{"formula": "trigonal Mn₂Sb₆Te₄Se₅S₂", "sg": "P3̄m1", "xc": "ML-r²SCAN+rVV10", "rigidity modulus [GPa]": 22.1}
{"formula": "orthorhombic Al₆Ir₅Ti", "sg": "Immm", "xc": "ML-r2SCAN", "rigidity modulus [GPa]": 123}
{"formula": "monoclinic La₂CaGeO₆", "sg": "P2₁/c", "xc": "ML-r2SCAN", "rigidity modulus [GPa]": 69}
{"formula": "orthorhombic GaNiCe", "sg": "Pnma", "xc": "ML-r2SCAN", "rigidity modulus [GPa]": 29.7}